Calculated results with some random noise added

Task: estimate the approximate hybrid DFT (HSE06) result for interstitial lithium complexed with strontium on the hafnium site in m-hafnium dioxide (remark: the host may rearrange around Sr_Hf–Li_i(+2); a lower state of Sr_Hf–Li_i(+2) may be missing; the host may rearrange around Sr_Hf(+1)).
Answer: binding energy Eb (Sr_Hf• + Li_i• ⇌ (Sr_Hf–Li_i)••, isolated defects minus complex) 0.57 eV